Estimated by a model fitted to DFT

compound, symmetry, case, method, result
hexagonal La2O3, P-3m1, 1NN complex of the Mg-on-La substitution with Mg at a site normally held by La, ML-estimated HSE06, binding energy of the neutral pair 0.7 eV
wurtzite GaN, P63mc, beryllium in place of one gallium atom paired with interstitial manganese, ML-predicted HSE06, binding energy (positive if they attract) (between neutral defects) 3.4 eV